Approximate values: calculated results with some random noise added.

With exchange and correlation described by approximate r²SCAN, the segregation energy E_seg from the InAs interior for the InAs/GaSb(001) heterojunction with an interfacial Cu interstitial (1.33×10¹⁴/cm²) is about 0.06 eV.
For the segregation energy E_seg from the In0.5Al0.5P interior of Sb in place of P at the interface of In0.5Al0.5P on In0.5Ga0.5P(001) (1.55×10¹⁴ per cm²), approximate r²SCAN yields -0.15 eV.
Estimated dopant segregation energy (interface minus Ge bulk) for P in place of Ge at the interface of GaAs on Ge(110) (1.46×10¹⁴ per cm²) (approximate HSE06): about -0.15 eV.
The table lists the approximate HSE06 segregation energy E_seg from the Si0.5Ge0.5 interior for Mg substituting for Ge or Si at the interface between Si0.5Ge0.5 and the Ge(001) substrate (1.55×10¹⁴/cm²) (remark: the alloy is an ordered stand-in) as -0.40 eV.
Method: approximate HSE06; property: segregation energy E_seg from the In0.5Al0.5As interior; structure: C_As or C_P at the In0.5Al0.5As/InP(001) interface (1.43×10¹⁴/cm²); value: 0.3 eV.
Property: dopant segregation energy (interface minus Si bulk); system: GaP on Si(001) with Sn incorporated on Si sites at the interface (0.84×10¹⁴/cm²); approximate r²SCAN value: -0.03 eV.
The approximate r²SCAN value of the dopant segregation energy (interface minus Si bulk) for magnesium occupying germanium or silicon sites at the interface of silicon grown on (001)-oriented Si0.75Ge0.25 (0.83×10¹⁴/cm²) (remark: the alloy is an ordered stand-in) is about -0.25 eV.
The approximate r²SCAN data give the segregation energy E_seg from the Si0.5Ge0.5 interior for Te substituting for Ge or Si at the interface between Si0.5Ge0.5 and the Ge(001) substrate (0.78×10¹⁴/cm²) (remark: the alloy is an ordered stand-in) as about 0.09 eV.
The segregation energy E_seg from the AlAs interior for Mg_Al or Mg_Ga at the AlAs/GaAs(001) interface (1.56×10¹⁴/cm²), according to approximate r²SCAN, is about -0.11 eV.
Question: For Se in place of Ge or Si at the interface of Si0.5Ge0.5 on Ge(001) (1.55×10¹⁴ per cm²) (remark: the alloy is an ordered stand-in), what is the segregation energy E_seg from the Si0.5Ge0.5 interior in approximate r²SCAN? Answer: about 0.0 eV.
Approximate r²SCAN | the Ge/Si(001) heterojunction with Zn on an interfacial Ge or Si site (1.69×10¹⁴/cm²) | dopant segregation energy (interface minus Si bulk) | -0.8 eV
The predicted dopant segregation energy (interface minus Ge bulk) for GaAs on Ge(001) with Se incorporated on Ge sites at the interface (1.55×10¹⁴/cm²), using approximate HSE06, is about -0.50 eV.
For the segregation energy E_seg from the In0.5Ga0.5As interior of Al_Ga or Al_In at the In0.5Ga0.5As/InP(001) interface (1.43×10¹⁴/cm²), approximate r²SCAN yields -0.16 eV.
The dopant segregation energy (interface minus Ge bulk) for Se in place of Ge or Si at the interface of Ge on Si(110) (0.8×10¹⁴ per cm²), according to approximate r²SCAN, is 0.0 eV.
Evaluating the segregation energy E_seg from the Al0.25Ga0.75N interior for Mn_Al or Mn_Ga at the Al0.25Ga0.75N/GaN(0001) interface (2.85×10¹⁴/cm²) with approximate r²SCAN gives about -0.1 eV.
The approximate r²SCAN functional places the dopant segregation energy (interface minus Si bulk) for the Cl interstitial at the interface between Ge and the Si(111) substrate (1.95×10¹⁴/cm²) (remark: another sort of site lies lower) at about -0.29 eV.
Going by approximate HSE06, the dopant segregation energy (interface minus Ge bulk) for Mg substituting for Ge or Si at the interface between Si0.5Ge0.5 and the Ge(001) substrate (1.55×10¹⁴/cm²) (remark: the alloy is an ordered stand-in) should be about 0.10 eV.
